Surrogate-model predictions

compound; method; remark; work of separation [J/m^2]
film of Li (110) (Im-3m) on KH (110) (Fm-3m); ML-estimated r2SCAN+rVV10; this method failed a lab check: work of separation; 0.5